Neural-network predictions for possibly hypothetical materials.

| Compound | Space group | Method | Maximum sphere-projected spin moment [μ_B] |
|---|---|---|---|
| Mn3Ni3As2Ga | P-62m | ML-r²SCAN | 3.8 |
| Lu3FeTi4O14 | P-43n | ML-r²SCAN+U | 4.0 |
| HfMnSi | P-62m, No. 189 | ML-r²SCAN | 3.3 |
| TiV2Sb | P4_2/mmc, No. 131 | ML-r²SCAN | 1.2 |
| Pu2PaI4F2 | P4/nnc, No. 126 | ML-r²SCAN+U+rVV10 | 5.1 |
| Sc2Cr4Al3C3 | C2/c, No. 15 | ML-r²SCAN | 1.4 |
| Gd2Mg3Ni3F18 | Cc, No. 9 | ML-r²SCAN | 6.8 |
| TiV2Bi | P-1, No. 2 | ML-r²SCAN | 1.4 |
| Ti2AlNiMo3C4 | P-3m1 | ML-r²SCAN | 0.6 |
| La2Mn2Ge2Bi | C2/m, No. 12 | ML-r²SCAN | 3.8 |
| Sc6FeSi2Se14 | P3, No. 143 | ML-r²SCAN | 3.5 |
| SrMnCr2WO10 | Pmma, No. 51 | ML-r²SCAN+U | 2.6 |
| Y3Ru4Si4 | I-43m | ML-r²SCAN | 0.2 |
| MnBi2Se4 | C2/m, No. 12 | ML-r²SCAN+rVV10 | 4.4 |
| SrV2ZnSb2O11 | C2/m, No. 12 | ML-r²SCAN+U | 0.8 |
| MnIr8Ca2 | C2/m, No. 12 | ML-r²SCAN | 3.5 |